Ba2CaThH2O4 (P21/c), Sc on Ca's site, in the growth that favours it most by ML-r2SCAN with HSE06 band edges (remark: further charges may be stable) => formation energy with the Fermi level at midgap -0.96 eV
MgAl2Te2S2 (C2), Ca on Al's site by an ML model of the study of a defect (r2SCAN+rVV10, against HSE06's band edges, with one trapped carrier's self-interaction removed) (remark: further charges may be stable) => defect formation energy at mid-gap under the most favorable growth conditions 1.79 eV
X1-La2SiO5, H interstitial, in the growth that favours it most by ML-r2SCAN with HSE06 band edges (remark: further charges may be stable) => formation energy with the Fermi level at midgap 1.06 eV
cubic ordered Ge0.25Si0.75Se (P-43m), Sb substitutional on Ge, in the growth that favours it most by ML-r2SCAN+rVV10 with HSE06 band edges (remark: further charges may be stable) => formation energy with the Fermi level at midgap 0.90 eV
trigonal YSc2N3 (P-3m1), C substitutional on N, in the growth that favours it most by ML-r2SCAN with HSE06 band edges (remark: further charges may be stable) => formation energy with the Fermi level at midgap 1.08 eV
rhombohedral ScSbSe3 (R3m), Sc vacancy defect, in the growth that favours it most by ML-r2SCAN+rVV10 with HSE06 band edges (remark: further charges may be stable) => formation energy with the Fermi level at midgap -0.42 eV
trigonal KInBr3 (P-3), H interstitial, in the growth that favours it most by ML-r2SCAN+rVV10 with HSE06 band edges (remark: further charges may be stable) => formation energy with the Fermi level at midgap 1.52 eV
monoclinic Ca3UPN5 (P2_1), N-on-P antisite, in the growth that favours it most by ML-r2SCAN with HSE06 band edges (remark: further charges may be stable) => formation energy with the Fermi level at midgap 4.40 eV
monoclinic Cu2In2Te3S (C2), Sm substitutional on Cu, in the growth that favours it most by ML-r2SCAN+rVV10 with HSE06 band edges (remark: further charges may be stable) => formation energy with the Fermi level at midgap 2.80 eV
cubic Cs2NaScF6 (Fm-3m), S substitutional on F, in the growth that favours it most by ML-r2SCAN with HSE06 band edges (remark: further charges may be stable) => formation energy with the Fermi level at midgap 2.79 eV
triclinic NdMoO4Br (P-1), Mo-on-Nd antisite, in the growth that favours it most by ML-r2SCAN with HSE06 band edges (remark: further charges may be stable) => formation energy with the Fermi level at midgap 2.66 eV
monoclinic NiHfO3 (P2_1/c), H interstitial by an ML model of the study of a defect (r2SCAN, against HSE06's band edges) (remark: further charges may be stable) => defect formation energy at mid-gap under the most favorable growth conditions 1.19 eV
trigonal Bi2In4S9 (P-3c1), Pb substitutional on Bi, in the growth that favours it most by ML-r2SCAN with HSE06 band edges (remark: further charges may be stable) => formation energy with the Fermi level at midgap 0.16 eV
orthorhombic IrSbS (Pbca), O substitutional on S, in the growth that favours it most by ML-r2SCAN with HSE06 band edges (remark: further charges may be stable) => formation energy with the Fermi level at midgap 1.30 eV
rhombohedral ZnAlSbTe (R3m), H interstitial, in the growth that favours it most by ML-r2SCAN+rVV10 with HSE06 band edges (remark: further charges may be stable) => formation energy with the Fermi level at midgap 1.67 eV
LaCuS2 (P21/c), Mg on La's site, in the growth that favours it most by ML-r2SCAN with HSE06 band edges (remark: further charges may be stable) => formation energy with the Fermi level at midgap 0.78 eV
hexagonal CdS (P6_3mc), P substitutional on S by an ML model of the study of a defect (r2SCAN+rVV10, against HSE06's band edges) (remark: further charges may be stable) => defect formation energy at mid-gap under the most favorable growth conditions 1.15 eV
Nd2TiO5 (Pnma), interstitial Nd, in the growth that favours it most by ML-r2SCAN with HSE06 band edges (remark: further charges may be stable) => formation energy with the Fermi level at midgap -0.38 eV
orthorhombic GeS (Cmcm), Cl interstitial by an ML model of the study of a defect (r2SCAN+rVV10, against HSE06's band edges) (remark: further charges may be stable) => defect formation energy at mid-gap under the most favorable growth conditions 2.10 eV
Tl2BiInBr6 (R3), S on Br's site, in the growth that favours it most by ML-r2SCAN+rVV10 with HSE06 band edges (remark: further charges may be stable) => formation energy with the Fermi level at midgap 0.16 eV
orthorhombic Cu2SiS3 (Cmc2_1), C substitutional on S, in the growth that favours it most by ML-r2SCAN with HSE06 band edges (remark: further charges may be stable) => formation energy with the Fermi level at midgap 1.99 eV
triclinic Ca2MgHg2As8 (P-1), As vacancy defect, in the growth that favours it most by ML-r2SCAN with HSE06 band edges (remark: further charges may be stable) => formation energy with the Fermi level at midgap 1.07 eV
rhombohedral Ba2YTaS6 (R-3m), F substitutional on Ta, in the growth that favours it most by ML-r2SCAN+rVV10 with HSE06 band edges (remark: further charges may be stable) => formation energy with the Fermi level at midgap 2.20 eV
monoclinic ordered Mg0.2Zn0.8Te (Cm), native Te interstitial, in the growth that favours it most by ML-r2SCAN+rVV10 with HSE06 band edges (remark: further charges may be stable) => formation energy with the Fermi level at midgap 2.25 eV
cubic Mg2GeO4 (Fd-3m), Cl substitutional on O, in the growth that favours it most by ML-r2SCAN with HSE06 band edges (remark: further charges may be stable) => formation energy with the Fermi level at midgap 2.01 eV
BaLa2O4 (Pnma), Mg on La's site, in the growth that favours it most by ML-r2SCAN with HSE06 band edges (remark: further charges may be stable) => formation energy with the Fermi level at midgap 1.01 eV
monoclinic C2H6BaN8O4 (C2/c), Au interstitial by an ML model of the study of a defect (r2SCAN, against HSE06's band edges) (remark: further charges may be stable) => defect formation energy at mid-gap under the most favorable growth conditions 2.94 eV
orthorhombic K3NbSe4 (Pnma), Mo substitutional on Nb, in the growth that favours it most by ML-r2SCAN+rVV10 with HSE06 band edges (remark: further charges may be stable) => formation energy with the Fermi level at midgap -0.19 eV
monoclinic Mg3Te2Se (Cc), F substitutional on Te, in the growth that favours it most by ML-r2SCAN+rVV10 with HSE06 band edges (remark: further charges may be stable) => formation energy with the Fermi level at midgap 1.38 eV
Rb2IrO3 (P21/c), interstitial O, in the growth that favours it most by ML-r2SCAN+rVV10 with HSE06 band edges (remark: further charges may be stable) => formation energy with the Fermi level at midgap 1.24 eV
orthorhombic Li2BaTe2 (Pnma), Ba vacancy defect, in the growth that favours it most by ML-r2SCAN+rVV10 with HSE06 band edges (remark: further charges may be stable) => formation energy with the Fermi level at midgap 0.59 eV
LuMo(PO4)3 (P2/m), Lu vacancy, in the growth that favours it most by ML-r2SCAN with HSE06 band edges (remark: further charges may be stable) => formation energy with the Fermi level at midgap 5.23 eV